crystal	space group	functional	remark	predicted energy band gap [eV]
NbV7Mo4O20	P-3m1	ML-HSE	-	1.1
AlGd3N4	Ama2	ML-HSE	-	1.6
C12H24Cl2VMn2N4O8	P-1	ML-HSE	-	3.3
FrCoAmS3	Cmcm	ML-HSE	-	0.7
CaSnN2	Fd-3m	ML-HSE	-	2.8
Ce4C2IBr4	C2/m	ML-HSE	-	0.0
Rb2BaHfO4	P1	ML-HSE	-	4.5
MgCd2Sb2	P-3m1	ML-HSE	-	0.2
SmAuPb	P63/mmc	ML-HSE	4f levels left out	0.0
potassium tetrafluorocuprate(II)	Cmce	ML-HSE	-	4.6
RbThReN4	P2_1/m	ML-HSE	-	3.4
Cs2Sc3Ag2P3S18	P2_1/c	ML-HSE	-	2.9
Ag8Hg3WSn4Te8Se8	C2	ML-HSE	-	0.1
Rb2Y2PaGe18Se4O6	P3m1	ML-HSE	-	0.5
Sr2LaGa3HfSi2O14	C2	ML-HSE	-	5.7
ThAsO3N	C2/m	ML-HSE	-	4.7